Surrogate-model predictions

nickel diantimonide (110) (Pnnm)/copper(100) (Fm-3m) junction by ML-estimated r2SCAN+rVV10 → work of separation 2.4 J/m²